amorphous Si93B7 oxynitride with 83% N by ML-r²SCAN+rVV10 (remark: a learned potential made the glass) => E 230 GPa